# A fitted model's guesses for real and hypothetical materials (not first-principles results)

According to ML-r2SCAN+rVV10, trigonal PdSeO5 (space group P-3m1) has an estimated electronic band gap of 0.93 eV.
At the ML-r2SCAN+rVV10 with HSE06 band edges level, the YPt2 (100) (Fd-3m)/BaCu2S2 (001) (Pnma) interface (remark: this method failed a lab check) shows an electron barrier height of 1.21 eV.